Estimates for ideal, clean interfaces

Q: What does ML-predicted r²SCAN+rVV10 give for Fm-3m HfO2(111) on C2/c LaNbO4(110)?
A: The work per unit area to separate the interface into two free surfaces is 1.3 J/m^2.

Task: estimate the ML-predicted r²SCAN+rVV10 result for P-3m1 Ag2F(10-10) on I4/mmm SrGa4(101).
Answer: work per unit area to separate the interface into two free surfaces 2.5 J/m^2

Task: estimate the ML-predicted r²SCAN+rVV10 result for Ti3Ge (110)/BeF2 (10-10) (remark: this method failed a lab check: work of separation).
Answer: work per unit area to separate the interface into two free surfaces 1.1 J/m^2

Task: estimate the ML-predicted r²SCAN+rVV10 result for Cmcm SrSn(001) on Pnma SrCaGe(001) (remark: this method failed a lab check: work of separation).
Answer: work per unit area to separate the interface into two free surfaces 0.9 J/m^2

Task: estimate the ML-predicted r²SCAN+rVV10 result for NiMnSb (100)/Nb4N5 (001).
Answer: work per unit area to separate the interface into two free surfaces 2.5 J/m^2

Q: What does ML-predicted r²SCAN+rVV10 give for Pnma PdGe(101) on Pnma Cr3C2(001)?
A: The work per unit area to separate the interface into two free surfaces is 3.2 J/m^2.

Task: estimate the ML-predicted r²SCAN+rVV10 result for Pnma PdGe(011) on P-3m1 BaMg2Sb2(10-11) (remark: this method failed a lab check: work of separation).
Answer: work per unit area to separate the interface into two free surfaces 1 J/m^2

Q: What does ML-predicted r²SCAN+rVV10 give for R-3m Y2C(0001) on Im-3m V(110)?
A: The work per unit area to separate the interface into two free surfaces is 2.8 J/m^2.

Q: What does ML-predicted r²SCAN+rVV10 give for Fm-3m ScB12(111) on R-3m Bi(0001)?
A: The work per unit area to separate the interface into two free surfaces is 1.2 J/m^2.

Task: estimate the ML-predicted r²SCAN+rVV10 result for ErNiSb (110)/Sr2GeSe4 (010).
Answer: work per unit area to separate the interface into two free surfaces 1.1 J/m^2

Q: What does ML-predicted r²SCAN+rVV10 give for δ-NbN (100)/K2PdCl6 (100) (remark: this method failed a lab check: work of separation)?
A: The work per unit area to separate the interface into two free surfaces is 0.6 J/m^2.

Task: estimate the ML-predicted r²SCAN+rVV10 result for BaWO4 (112)/SrWO4 (001).
Answer: work per unit area to separate the interface into two free surfaces 0.9 J/m^2

Task: estimate the ML-predicted r²SCAN+rVV10 result for Ta5N6 (0001)/LaRu2 (111).
Answer: work per unit area to separate the interface into two free surfaces 3.9 J/m^2

Q: What does ML-predicted r²SCAN+rVV10 give for Cu(001) on VN(001) (rock salt structure) (remark: this method has passed no lab check, and failed one on pairs that react)?
A: The reversible work per unit area to separate the interface into two free surfaces is 1.9 J/m^2.

Task: estimate the ML-predicted r²SCAN+rVV10 result for HgPo (100)/K3AuO (110) (remark: this method failed a lab check: work of separation).
Answer: work per unit area to separate the interface into two free surfaces 0.5 J/m^2

Q: What does ML-predicted r²SCAN+rVV10 give for tetragonal BaTiO3 (100)/BaZrO3 (110)?
A: The work per unit area to separate the interface into two free surfaces is 2 J/m^2.